# Output of a DFT surrogate for possibly hypothetical materials (not calculations)

ML-r²SCAN+rVV10 run on ML ZrS3 contacted by VN(100) finished: unrelaxed work of adhesion = 0.71 J m⁻²
ML-r²SCAN+rVV10 with HSE06 band edges run on NbC(100) [Fm-3m] deposited on AlSb(110) [F-43m] (remark: this method failed a lab check) finished: electron injection barrier = 1.13 eV
ML-HSE run on Si–Y–Al–O glass (22.1 at.% Si, 9.3 at.% Y, 4.3 at.% Al and 64.4 at.% O) (remark: a learned potential made the glass) finished: estimated bandgap with tail states = 5.82 eV
ML-HSE run on CuCaRhP (space group Amm2) finished: estimated band gap Eg = 0.00 eV
ML-r²SCAN run on amorphous Cr69B15Sc16 (remark: a learned potential made the glass) finished: per-atom formation energy = 0.28 eV per atom
ML-r²SCAN+rVV10 with HSE06 band edges run on Cu2O(110) [Pn-3m] on CuGaSe2(110) [I-42d] finished: valence-band edge of Cu2O above that of CuGaSe2 = -0.10 eV
ML-r²SCAN+rVV10 run on amorphous Hf57Ta35Pd8 oxide (remark: a learned potential made the glass) finished: per-atom formation energy = -3.31 eV per atom
ML-r²SCAN run on Hf4CuSi4/AlSb(001) stack finished: interface energy = 1.01 J m⁻²